Pb(111) on Mo-ended SrMoO3(001) (cubic perovskite structure) was studied in ML-r2SCAN+rVV10 (remark: this method failed a lab check), where its work of separation equals 1.0 J/m².
a Mo(110) coating on CaCO<sub>3</sub>(10−14) was studied in ML-r2SCAN+rVV10 (remark: this method failed a lab check), where its work of separation equals 0.9 J/m².
Within ML-r2SCAN+rVV10, a Cu(111) coating on CaCO<sub>3</sub>(10−14) (remark: this method failed a lab check) is found to have a work of separation of 0.6 J/m².
Within ML-r2SCAN+rVV10, Au(001) on ScPO4(100) (zircon structure) (remark: this method failed a lab check) is found to have a work of separation of 0.5 J/m².
an In(101) coating on RuO<sub>2</sub>(100) was studied in ML-r2SCAN+rVV10 (remark: this method failed a lab check), where its work of separation equals 1.8 J/m².
a Bi(0001) coating on Ta<sub>2</sub>C(01−11) was studied in ML-r2SCAN+rVV10 (remark: this method failed a lab check), where its work of separation equals 1.3 J/m².
an Au(111) coating on Nb-terminated NbB<sub>2</sub>(0001) was studied in ML-r2SCAN+rVV10 (remark: this method failed a lab check), where its work of separation equals 4.1 J/m².
Within ML-r2SCAN+rVV10, a Pt(001) coating on Ta<sub>2</sub>Si(112) (remark: this method failed a lab check) is found to have a work of separation of 5.5 J/m².